# A fitted model's guesses

Task: estimate the ML-DFT-r2SCAN result for trigonal Ba2InSnTe4 (space group #164).
Answer: elastic stiffness constant C12 24 GPa

Q: What does ML-DFT-r2SCAN give for monoclinic Ni2SiTa (space group #4)?
A: The elastic stiffness constant C12 is 179 GPa.

Task: estimate the ML-r²SCAN+rVV10 and r²SCAN result for orthorhombic Bi2Cs2PuS6 (space group #31).
Answer: elastic stiffness constant C12 22 GPa

Q: What does ML-DFT-r2SCAN give for Ba3ScB9O18 (space group P63/m)?
A: The elastic stiffness constant C12 is 46 GPa.

Q: What does ML-DFT-r2SCAN give for monoclinic Ag8In2Rh (space group #12)?
A: The elastic stiffness constant C12 is 90 GPa.

Q: What does ML-DFT-r2SCAN give for orthorhombic Ba3In3S4Se2 (space group #65)?
A: The elastic stiffness constant C12 is 29 GPa.

Q: What does ML-DFT-r2SCAN give for orthorhombic F2NaNbO2 (space group #63)?
A: The elastic stiffness constant C12 is 37 GPa.

Task: estimate the ML-DFT-r2SCAN result for tetragonal Nb3ScTa2 (space group #123).
Answer: elastic stiffness constant C12 116 GPa

Task: estimate the ML-r²SCAN+U result for Ba3YTi2O8 (space group P-1).
Answer: elastic stiffness constant C12 61 GPa

Task: estimate the ML-DFT-r2SCAN result for SrYBiMo3O13 (space group P-31c).
Answer: elastic stiffness constant C12 61 GPa

Task: estimate the ML-DFT-r2SCAN result for cubic AgTaV4 (space group #216).
Answer: elastic stiffness constant C12 158 GPa

Q: What does ML-DFT-r2SCAN give for cubic GeRuSc6 (space group #200)?
A: The elastic stiffness constant C12 is 64 GPa.

Task: estimate the ML-DFT-r2SCAN result for tetragonal In10La2Ni (space group #139).
Answer: elastic stiffness constant C12 44 GPa

Task: estimate the ML-DFT-r2SCAN result for rhombohedral Cu2Hf7MnZn2 (space group #146).
Answer: elastic stiffness constant C12 89 GPa

Q: What does ML-r²SCAN+rVV10 and r²SCAN give for monoclinic InSTe2 (space group #4)?
A: The elastic stiffness constant C12 is 16 GPa.

Q: What does ML-DFT-r2SCAN give for DyPd2In (space group Fm-3m)?
A: The elastic stiffness constant C12 is 99 GPa.

Task: estimate the ML-DFT-r2SCAN result for Yb2O2Te (space group P-3m1).
Answer: elastic stiffness constant C12 78 GPa

Task: estimate the ML-DFT-r2SCAN result for tetragonal HfSiTa (space group #127).
Answer: elastic stiffness constant C12 164 GPa

Q: What does ML-r²SCAN+rVV10 give for tetragonal ClFPb (space group #129)?
A: The elastic stiffness constant C12 is 41 GPa.

Q: What does ML-DFT-r2SCAN give for orthorhombic BaNiZn2 (space group #63)?
A: The elastic stiffness constant C12 is 27 GPa.

Q: What does ML-DFT-r2SCAN give for CdMn3Au4 (space group Pm)?
A: The elastic stiffness constant C12 is 100 GPa.

Q: What does ML-DFT-r2SCAN give for orthorhombic Fe4Ti3V (space group #51)?
A: The elastic stiffness constant C12 is 46 GPa.

Task: estimate the ML-DFT-r2SCAN result for SrRu2Pt2B (space group P4/mmm).
Answer: elastic stiffness constant C12 113 GPa

Task: estimate the ML-r²SCAN+U result for monoclinic CMnO3 (space group #13).
Answer: elastic stiffness constant C12 78 GPa

Task: estimate the ML-r²SCAN+U result for EuNi(OH)2Cl2 (space group P3m1).
Answer: elastic stiffness constant C12 35 GPa

Task: estimate the ML-r²SCAN+rVV10 result for tetragonal Bi2Ge2Tm (space group #87).
Answer: elastic stiffness constant C12 39 GPa

Q: What does ML-DFT-r2SCAN give for monoclinic FP2Sr3 (space group #15)?
A: The elastic stiffness constant C12 is 27 GPa.

Q: What does ML-DFT-r2SCAN give for tetragonal Al5Ta4 (space group #139)?
A: The elastic stiffness constant C12 is 95 GPa.

Q: What does ML-r²SCAN+rVV10 give for triclinic As4La4Mg3Se4Y (space group #1)?
A: The elastic stiffness constant C12 is 37 GPa.

Q: What does ML-DFT-r2SCAN give for La4Mg (space group I4/m)?
A: The elastic stiffness constant C12 is 17 GPa.

Q: What does ML-DFT-r2SCAN give for orthorhombic Gd3O10PtTaZn (space group #63)?
A: The elastic stiffness constant C12 is 108 GPa.

Q: What does ML-r²SCAN+rVV10 give for Sn14H18CdN12S2 (space group P-1)?
A: The elastic stiffness constant C12 is 18 GPa.